Surrogate-model predictions for known or invented materials (not first-principles results).

Crystal & Symmetry & System & Method & Remark & Result \\
\hline
double perovskite LiSm2OsO6 & - & - & ML-r²SCAN & - & bulk modulus 130 GPa \\
orthorhombic Sc15Al3N2O5 & Fmmm & - & ML-r²SCAN & - & plasma frequency 2.05 eV \\
ScO3 & P-421m & at 300 K & ML-r2SCAN+rVV10 & - & κ_lat without phonon-isotope scattering 7.2 W/mK \\
MnAg2P2W2O13 & Ima2 & - & ML-r²SCAN & - & estimated energy band gap 1.40 eV \\
ML Sb2Te3 in contact with TaSe2 & - & - & ML-r2SCAN+rVV10 with HSE06 band edges & this method failed a lab check & Ec − EF at the interface 0.56 eV \\
Er2Ti2O7 & C2/m & (11-2) surface, from the bulk band edges & ML-r²SCAN & 4f levels left out & E_vac − E_VBM 7.10 eV \\
VOSi4 & P6422 & (11-21) surface & ML-r²SCAN & - & workfunction 4.49 eV \\
a-Ge–Sb–Te–Se (33 at.% Ge, 22 at.% Sb, 33 at.% Te and 12 at.% Se) & - & - & ML-r2SCAN+D3 & a learned potential made the glass & formation energy per atom (ΔEf) 0.02 eV/atom \\
monoclinic Ag2HfF6 & C2/c & at 300 kelvin & ML-r²SCAN & - & κ_lat without phonon-isotope scattering 1.07 W/mK \\
amorphous Mg43Sc34As23 oxide & - & - & ML-r2SCAN with HSE06's shift & a learned potential made the glass; this method failed a lab check & estimated E_Tauc 4.93 eV \\
monoclinic Sr6OSe3S2 & C2/m & - & ML-r2SCAN+rVV10 & - & hole eff. mass 0.97 m_0 \\
orthorhombic LaCoAsO & Pca2_1 & - & ML-GGA-PBEsol & - & resistivity ρ at 300 K 68 micro-ohm cm \\
amorphous Si51Al26Zr16B7 oxynitride with 16% N & - & - & ML-r2SCAN with HSE06's shift & a learned potential made the glass; this method failed a lab check & estimated E_Tauc 4.67 eV \\
olivine-type Ca2GeS4 & - & vanadium incorporated on the Ge sublattice, under the most favorable growth conditions for the defect & ML-r2SCAN with HSE06 band edges & further charges may be stable & ΔHf (EF = E_VBM + Eg/2) 0.66 eV \\
hexagonal Ba3(BO3)As & P6_3/mmc & Si incorporated on the B sublattice (Si_{B}) & ML-r2SCAN with HSE06 band edges & further charges may be stable & E(0/−) - E_VBM 1.08 eV \\
amorphous Y42Al31Si27 oxynitride with 12% N & - & - & ML-r²SCAN & a learned potential made the glass & formation energy per atom (ΔEf) -3.12 eV/atom \\